# Output of a DFT surrogate for real and hypothetical materials

* BaSbO(BO3) (Pnma), (011) surface: ML-r²SCAN E_surf 0.40 J/m2